Ba3Sr3Ta4Cu5O21 (Amm2, No. 38) | ML-r2SCAN+U | predicted least direct gap: 1.66 eV
AlSn2Ge2TaO12 (Cmm2, No. 35) | ML-DFT-HSE06 | predicted least direct gap: 3.89 eV
Rb4BiSc(BrO3)10 (C2) | ML-DFT-r2SCAN | predicted least direct gap: 3.65 eV
BaTmYTiO6 (F-43m) | ML-DFT-r2SCAN (remark: 4f levels left out) | predicted least direct gap: 3.17 eV
Tl3Sc2SbS6 (C2/m, No. 12) | ML-DFT-HSE06 | predicted least direct gap: 1.63 eV
CsMgBi (C2221, No. 20) | ML-r2SCANh | predicted least direct gap: 1.25 eV
LiSr6La2Co3O16 (Cm) | ML-r2SCAN+U | predicted least direct gap: 0.65 eV
Cu6GeMoS8 (F-43m, No. 216) | ML-DFT-HSE06 | predicted least direct gap: 1.35 eV
BiAcV2O8 (P-3m1, No. 164) | ML-DFT-r2SCAN | predicted least direct gap: 3.46 eV
CsCuBeS2 (R3, No. 146) | ML-DFT-HSE06 | predicted least direct gap: 3.38 eV
Hf2ZrPd4Sb4 (I-42m, No. 121) | ML-r2SCANh | predicted least direct gap: 1.50 eV
Sr6YScO9 (P-3m1, No. 164) | ML-DFT-HSE06 | predicted least direct gap: 5.04 eV
Ra2SO5 (Pnma, No. 62) | ML-DFT-PBEsol | predicted least direct gap: 4.06 eV
HTi2Br6 (C2/m, No. 12) | ML-DFT-HSE06 | predicted least direct gap: 1.72 eV
Co2SiO5 (C2/c, No. 15) | ML-DFT-r2SCAN | predicted least direct gap: 0.78 eV
ZrUO4 (Cmmm) | ML-r2SCAN+rVV10 | predicted least direct gap: 0.77 eV
SrCdS2 (Cmc21, No. 36) | ML-DFT-r2SCAN | predicted least direct gap: 2.20 eV
NaLi2VBr8 (P-1, No. 2) | ML-DFT-HSE06 | predicted least direct gap: 1.10 eV
Sr9Ca17CdO27 (R3m) | ML-optB86b-vdW | predicted least direct gap: 3.27 eV
Y2CrSbO7 (Imma, No. 74) | ML-DFT-HSE06 | predicted least direct gap: 3.80 eV
Rb6SI4 (R-3c, No. 167) | ML-DFT-HSE06 | predicted least direct gap: 3.11 eV
LiTaNbAgH4O8 (P-1, No. 2) | ML-DFT-HSE06 | predicted least direct gap: 4.36 eV
Mn(CO3)(O2) (P1, No. 1) | ML-r2SCAN+U | predicted least direct gap: 1.36 eV
K2US4 (I4/mmm, No. 139) | ML-r2SCAN+rVV10 | predicted least direct gap: 0.64 eV